Estimates for ideal, clean interfaces

## Nb$_{4}$O$_{5}$(201)/SrGa$_{2}$Te$_{4}$(010) junction
ML-estimated r2SCAN+rVV10 results
remark: this method failed a lab check: work of separation
separation work: 1.09 J/m^2

## TaAs(001)/NiAl(110) junction
ML-estimated r2SCAN+rVV10 results
separation work: 4.14 J/m^2

## TiTc(100)/BaO$_{2}$(110) junction
ML-estimated r2SCAN+rVV10 results
remark: this method failed a lab check: work of separation
separation work: 4.96 J/m^2

## hexagonal Co(0001)/SrHg(111) junction
ML-estimated r2SCAN+rVV10 results
separation work: 2.13 J/m^2

## GaP(100)/Sr$_{3}$BiN(100) junction
ML-estimated r2SCAN+rVV10 results
separation work: 1.69 J/m^2

## TaNi$_{3}$(001)/Hf$_{3}$Al$_{3}$C$_{5}$(0001) junction
ML-estimated r2SCAN+rVV10 results
separation work: 3.82 J/m^2

## PbSe(100)/FeSi(100) junction
ML-estimated r2SCAN+rVV10 results
separation work: 1.78 J/m^2

## Tm(10-11)/SiTe$_{2}$(0001) junction
ML-estimated r2SCAN+rVV10 results
separation work: 2.79 J/m^2